ML-DFT (r2SCAN) predicts that neutral v_S in S23C6 in R-3, no. 148 (under sulfur-rich conditions) has an energy of formation with atoms fixed at their unrelaxed positions of 1.23 eV.
ML-DFT (r2SCAN) predicts that neutral v_In in In2Ge2O7 (indium digermanate) in C2/m, no. 12 (under indium-rich conditions) has an energy of formation with atoms fixed at their unrelaxed positions of 11.5 eV.